# Estimates from a network trained on simulations for materials that may not exist (not simulated directly)

## Al₂MoO₆ (P1, triclinic), temperature: 300
ML-r2SCAN results
mean lattice thermal conductivity with one isotope of each element at 300 K by the Boltzmann equation in r2SCAN: 8.0 W/(m K)

## amorphous Se-In-Pb (37 at.% In and 9 at.% Pb, balance Se)
ML-r2SCAN results
remark: a learned potential made the glass
static dielectric constant: 21.5

## Rb4SiO4 (P21/c), (021) surface
ML-r2SCAN results
ionization energy: 2.58 eV

## C (Fd3̄m, cubic), H in an interstitial position
ML-r2SCAN results
remark: further charges may be stable
transition level above valence band (+1/0): 1.30 eV